NaCl-type NaI(100)/rhombohedral Al2O3(01-12) heterojunction | ML-r2SCAN+rVV10 with HSE06 band edges | valence offset (film less substrate) 1.8 eV
orthorhombic MgTe2O5(110)/tetragonal SnO2(101) heterojunction | ML-r2SCAN+rVV10 with HSE06 band edges | valence offset (film less substrate) 2.0 eV
P4/nmm LiOH(001) on C2/c SnNb2O6(100) | ML-r2SCAN+rVV10 with HSE06 band edges | valence offset (film less substrate) -1.6 eV
B1 KF(100)/rhombohedral CdCN2(01-12) heterojunction | ML-r2SCAN+rVV10 with HSE06 band edges | valence offset (film less substrate) -3.2 eV
tetragonal Sr2TiO4(001)/cubic BaSnO3(100) heterojunction, coincidence cell 2 | ML-r2SCAN+rVV10 with HSE06 band edges | valence offset (film less substrate) 0.3 eV
Fddd Sc2Se3(001) on P21/c ZrO2(110) | ML-r2SCAN+rVV10 with HSE06 band edges | valence offset (film less substrate) 2.6 eV
orthorhombic YFeO3(001)/orthorhombic CaI2(010) heterojunction | ML-r2SCAN+rVV10 with HSE06 band edges | valence offset (film less substrate) -0.9 eV
Pnma CuSbS2(001) on Fm-3m PbTe(100), fit 2 | ML-r2SCAN+rVV10 with HSE06 band edges | valence offset (film less substrate) -0.6 eV
rhombohedral RbSmSe2(10-14)/trigonal ZrS2(0001) heterojunction | ML-r2SCAN+rVV10 with HSE06 band edges (remark: 4f levels left out) | valence offset (film less substrate) 1.3 eV
zinc-blende BN(110)/kesterite-type Cu2ZnSnS4(001) heterojunction, coincidence cell 2 | ML-r2SCAN+rVV10 with HSE06 band edges | valence offset (film less substrate) -2.6 eV
Pnma MoO3(100) on F-43m CuCl(110), fit 2 | ML-r2SCAN+rVV10 with HSE06 band edges | valence offset (film less substrate) -2.2 eV
P63mc AlN(11-20) on Pnnm FeAs2(010) | ML-r2SCAN+rVV10 with HSE06 band edges | valence offset (film less substrate) -1.8 eV